Machine-learning estimates for known or invented materials (not calculations).

Calculations on a Pt(001) coating on Mg-terminated KMgF3(001) (cubic perovskite type) with ML-r²SCAN+rVV10 with HSE06 band edges yield an electron barrier height of 5.62 eV.
With ML-r²SCAN+rVV10 with HSE06 band edges, we obtain for a Pd(111) coating on HfO2(−111) (baddeleyite structure) an electron barrier height of 2.62 eV.
Calculations on a Ru(0001) coating on YAlO3(001) (orthorhombic perovskite type) with ML-r²SCAN+rVV10 with HSE06 band edges yield an electron barrier height of 3.54 eV.
With ML-r²SCAN+rVV10 with HSE06 band edges, we obtain for a V(110) coating on SiC(11−20) (4H structure) an electron barrier height of 1.27 eV.
Calculations on Cu3Au(111) on YAlO3(001) (orthorhombic perovskite structure) with ML-r²SCAN+rVV10 with HSE06 band edges yield an electron barrier height of 3.69 eV.
Calculations on a CuAu(101) coating on Mg2SiO4(100) (olivine type) with ML-r²SCAN+rVV10 with HSE06 band edges yield an electron barrier height of 3.82 eV.
Calculations on Mg(0001) on TiO2(001) (brookite structure) with ML-r²SCAN+rVV10 with HSE06 band edges yield an electron barrier height of 0.22 eV.
Calculations on Ga(010) on La2SiO5(100) (X1 oxyorthosilicate structure) with ML-r²SCAN+rVV10 with HSE06 band edges yield an electron barrier height of 2.48 eV.
Calculations on a Sn(100) coating on Bi2O3(010) (bismite type) with ML-r²SCAN+rVV10 with HSE06 band edges yield an electron barrier height of 1.03 eV.
Calculations on a TiAl(101) coating on Mg2SiO4(100) (olivine type) with ML-r²SCAN+rVV10 with HSE06 band edges yield an electron barrier height of 2.63 eV.
Calculations on La(111) on HfSiO4(100) (zircon structure) with ML-r²SCAN+rVV10 with HSE06 band edges yield an electron barrier height of 1.87 eV.
Calculations on an Au(001) coating on Y2SiO5(−111) (X2 oxyorthosilicate type) with ML-r²SCAN+rVV10 with HSE06 band edges yield an electron barrier height of 3.73 eV.
With ML-r²SCAN+rVV10 with HSE06 band edges, we obtain for a Cd(0001) coating on MgSiN2(100) (β-NaFeO2 type) an electron barrier height of 3.20 eV.
With ML-r²SCAN+rVV10 with HSE06 band edges, we obtain for an Al(001) coating on WO3(001) (monoclinic tungsten trioxide type) an electron barrier height of -0.01 eV.
Calculations on Pd(001) on YPO4(100) (zircon structure) with ML-r²SCAN+rVV10 with HSE06 band edges yield an electron barrier height of 4.22 eV.
With ML-r²SCAN+rVV10 with HSE06 band edges, we obtain for a Ni(111) coating on KBr(110) (rock salt type) an electron barrier height of 2.10 eV.
With ML-r²SCAN+rVV10 with HSE06 band edges, we obtain for a Sn(100) coating on BaWO4(101) (scheelite type) an electron barrier height of 2.75 eV.
With ML-r²SCAN+rVV10 with HSE06 band edges, we obtain for a Ti(0001) coating on MoO3(100) (molybdite type) an electron barrier height of 0.48 eV.
Calculations on an Au(001) coating on Mg-terminated KMgF3(001) (cubic perovskite type) with ML-r²SCAN+rVV10 with HSE06 band edges yield an electron barrier height of 5.30 eV.
Calculations on a Mg(0001) coating on AlF3(01−12) (rhombohedral trifluoride type) with ML-r²SCAN+rVV10 with HSE06 band edges yield an electron barrier height of 1.95 eV.
With ML-r²SCAN+rVV10 with HSE06 band edges, we obtain for a Pd(111) coating on TiO2(110) (brookite structure) an electron barrier height of 0.75 eV.
Calculations on a CoAl(110) coating on Li3PO4(010) (lithiophosphate type) with ML-r²SCAN+rVV10 with HSE06 band edges yield an electron barrier height of 4.24 eV.
Calculations on Sn(100) on Y2SiO5(−111) (X2 oxyorthosilicate structure) with ML-r²SCAN+rVV10 with HSE06 band edges yield an electron barrier height of 2.92 eV.
With ML-r²SCAN+rVV10 with HSE06 band edges, we obtain for a Pd(111) coating on KCl(110) (rock salt type) an electron barrier height of 3.06 eV.
Calculations on a Zr(0001) coating on CeO2(111) (fluorite type) with ML-r²SCAN+rVV10 with HSE06 band edges yield an electron barrier height of 0.68 eV.
Calculations on a La(001) coating on WO3(010) (monoclinic tungsten trioxide type) with ML-r²SCAN+rVV10 with HSE06 band edges yield an electron barrier height of -0.03 eV.
With ML-r²SCAN+rVV10 with HSE06 band edges, we obtain for a Cu(111) coating on ZnWO4(010) (wolframite type) an electron barrier height of 0.67 eV.
With ML-r²SCAN+rVV10 with HSE06 band edges, we obtain for a Co(0001) coating on HfO2(001) (tetragonal zirconia structure) an electron barrier height of 1.94 eV.
With ML-r²SCAN+rVV10 with HSE06 band edges, we obtain for an Al(111) coating on Cu2O(111) (cuprite type) an electron barrier height of 0.84 eV.
With ML-r²SCAN+rVV10 with HSE06 band edges, we obtain for a TiAl(101) coating on CeO2(111) (fluorite type) an electron barrier height of 0.63 eV.
Calculations on a Cr(110) coating on Sn-terminated CaSnO3(010) (orthorhombic perovskite type) with ML-r²SCAN+rVV10 with HSE06 band edges yield an electron barrier height of 0.63 eV.
Calculations on a V(110) coating on SnO2(110) (rutile type) with ML-r²SCAN+rVV10 with HSE06 band edges yield an electron barrier height of -0.49 eV.